Rough figures, taken from calculations and perturbed at random

m-HfO2, Ba at a site normally held by Hf and a single Zr atom replacing Hf side by side / approximate HSE06 (remark: the host may rearrange around Ba_Hf–Zr_Hf(+1); a lower state of Ba_Hf–Zr_Hf(+1) may be missing; the host may rearrange around Ba_Hf(+1); a lower state of Ba_Hf(+1) may be missing) / association energy for Ba_Hf(+1) + Zr_Hf(0) → Ba_Hf–Zr_Hf(+1): 0.02 eV
wurtzite ZnO, substitutional Si on the Zn sublattice beside Cl in place of one O atom / approximate HSE06 / binding energy of the neutral pair: -1.46 eV
α-Al2O3, Ti in place of one Al atom paired with an Y atom occupying an Al site / approximate HSE06 / neutral-state association energy: 0.31 eV
HfSiO4 in I41/amd, nearest-neighbour configuration of P at a site normally held by Si and the Al-on-Si substitution / approximate HSE06 / binding energy (positive if they attract) (Al_Si(-1) + P_Si(+1) → Al_Si–P_Si(0)): 0.15 eV
HfZrO4 in Pc, Ga on Hf's site next to N on O's site, an ordered alloy / approximate HSE06 / complex binding energy, Ga_Hf(-1) + N_O(+2) → Ga_Hf–N_O(+1): 1.64 eV
silicon, Ga_Si substitution paired with a Si atom at an interstitial site / approximate HSE06 (remark: Ga_Si–Si_i(+1) has rearranged away from the named sites) / fixed-charge binding energy (q = +1): 1.98 eV
monoclinic ZrO2, N on O's site next to Ta on Zr's site / approximate HSE06 / fixed-charge binding energy (q = +3): -0.08 eV
β-Si3N4, Ge in place of one Si atom next to Hf substituting for Si / approximate HSE06 / binding energy (positive if they attract) (Ge_Si(0) + Hf_Si(0) → Ge_Si–Hf_Si(0)): -0.44 eV
InGaZnO4 in P2/m, Mg on Zn's site next to interstitial H, an ordered alloy / approximate HSE06 / neutral binding energy: -0.57 eV
wurtzite GaN, complex of Sc on the Ga site and a missing Ga atom / approximate HSE06 (remark: Sc_Ga–v_Ga can rearrange into a lower defect) / binding energy (attraction positive) for Sc_Ga(0) + v_Ga(-2) → Sc_Ga–v_Ga(-2): 0.31 eV
4H-SiC, N substituting for C paired with a P atom occupying a Si site / approximate HSE06 / Fermi-level-dependent binding energy at mid-gap: -1.12 eV
bixbyite In2O3, N occupying one O site directly beside one F atom in place of a host O atom / approximate HSE06 (remark: F_O–N_O(+5) may not be converged) / defect-pair binding energy for F_O(+1) + N_O(+4) → F_O–N_O(+5): -1.19 eV
zinc-blende GaAs, first-neighbour pair formed by C on the As sublattice and the Be-on-Ga substitution / approximate HSE06 / pair binding energy for a Fermi level at the valence band's top: -0.19 eV
rutile SnO2 in P42/mnm, Ga_Sn-Ta_Sn complex / approximate HSE06 / equilibrium binding energy at the valence band's top: -0.2 eV
β-Ga2O3, nearest-neighbor pair of an oxygen interstitial and a sulfur atom occupying an oxygen site / approximate HSE06 (remark: S_O–O_i(+4) can rearrange into a lower defect; S_O–O_i(+4) may not be converged; the host may rearrange around S_O–O_i(+4); S_O(+4) may not be converged; the host may rearrange around S_O(+4)) / binding energy (positive if they attract) (S_O(+4) + O_i(0) → S_O–O_i(+4)): 1.48 eV
bulk 2H-MoS2, F on S's site next to P on S's site / approximate HSE06 / complex binding energy for total charge 0: 0.5 eV
bulk 2H-WSe2, N_Se substitutional defect in the first coordination shell of Re on the W sublattice / approximate HSE06 (remark: the donor level of Re_W is probably too deep) / binding energy with the Fermi level at the valence band's top: -0.01 eV
h-BN in P63/mmc, complex of C occupying one B site and the C-on-N substitution at nearest-neighbour separation / approximate HSE06 / binding energy (positive if they attract) (between neutral defects): 4.26 eV
rutile GeO2, As_Ge substitutional defect with the Ge monovacancy as its nearest neighbour / approximate HSE06 (remark: As_Ge–v_Ge can rearrange into a lower defect; v_Ge(-4) may not be converged; v_Ge can rearrange into a lower defect) / binding energy (positive if they attract) (Fermi level at the conduction band's bottom): 1.48 eV
wurtzite AlN, C at a site normally held by N in the first coordination shell of Mg substituting for Al / approximate HSE06 / binding energy when E_F lies at the conduction band's bottom: -1.01 eV